{"compound": "Pr₃Sb₂Se", "space_group": "P3₁", "method": "ML-r2SCAN+rVV10", "mass density [g/cm³]": 6.63}
{"compound": "TaSc₂Ge₂", "space_group": "P3₁12", "method": "ML-DFT-PBEsol", "mass density [g/cm³]": 7.68}
{"compound": "PaCa₁₀H₃Se₁₀Cl₈", "space_group": "Pmn2₁", "method": "ML-r2SCAN+rVV10", "mass density [g/cm³]": 3.59}
{"compound": "PdCuBa₃O₆", "space_group": "Pmm2", "method": "ML-DFT-r2SCAN", "mass density [g/cm³]": 6.46}
{"compound": "Ti₃Mn₅Ge₂O₂₀", "space_group": "P2/m", "method": "ML-r2SCAN+U", "mass density [g/cm³]": 4.96}
{"compound": "PdMg2Ir", "space_group": "Cmcm", "method": "ML-DFT-r2SCAN", "mass density [g/cm³]": 9.4}
{"compound": "Hg₈Ba", "space_group": "C2/m", "method": "ML-DFT-r2SCAN", "mass density [g/cm³]": 11.5}
{"compound": "W₂LiCaSe₈", "space_group": "P1̄", "method": "ML-DFT-r2SCAN", "mass density [g/cm³]": 5.66}
{"compound": "Y₂LaK₃Te₆", "space_group": "C2/m", "method": "ML-r2SCAN+rVV10", "mass density [g/cm³]": 4.63}
{"compound": "CaRbHF₂", "space_group": "Pnma", "method": "ML-DFT-r2SCAN", "mass density [g/cm³]": 3.10}
{"compound": "Ti₂IrSb", "space_group": "Cm", "method": "ML-r2SCAN+rVV10", "mass density [g/cm³]": 9.8}
{"compound": "ordered Mg₀.₂Zn₀.₈O", "space_group": "I4̄", "method": "ML-DFT-HSE06", "mass density [g/cm³]": 5.13}
{"compound": "Zr4NiCo", "space_group": "Cmmm", "method": "ML-DFT-r2SCAN", "mass density [g/cm³]": 7.20}
{"compound": "Cs2LiTi3As", "space_group": "P213", "method": "ML-DFT-HSE06", "mass density [g/cm³]": 3.78}
{"compound": "AlGa₂Ag", "space_group": "R3m", "method": "ML-DFT-r2SCAN", "mass density [g/cm³]": 6.56}
{"compound": "CrPt7", "space_group": "P63/mmc", "method": "ML-DFT-r2SCAN", "mass density [g/cm³]": 19.2}
{"compound": "Zn₂Mg₃Sr₂CsP₅", "space_group": "P3", "method": "ML-DFT-r2SCAN", "mass density [g/cm³]": 3.52}
{"compound": "Pd₅In₂SiMn₂", "space_group": "P4/mbm", "method": "ML-DFT-r2SCAN", "mass density [g/cm³]": 9.4}
{"compound": "Sn₂PtCdO₆", "space_group": "Cmmm", "method": "ML-DFT-r2SCAN", "mass density [g/cm³]": 8.38}
{"compound": "Li₅AsBr₂", "space_group": "Cmm2", "method": "ML-DFT-r2SCAN", "mass density [g/cm³]": 2.69}
{"compound": "Sr2Rh3CuNi4", "space_group": "P-4m2", "method": "ML-DFT-r2SCAN", "mass density [g/cm³]": 7.82}
{"compound": "CuRuY", "space_group": "Imma", "method": "ML-DFT-r2SCAN", "mass density [g/cm³]": 8.29}
{"compound": "CdNaKSiS₄", "space_group": "P2₁", "method": "ML-DFT-HSE06", "mass density [g/cm³]": 2.71}
{"compound": "Nb4TeS3N4", "space_group": "P4322", "method": "ML-r2SCAN+D4", "mass density [g/cm³]": 5.01}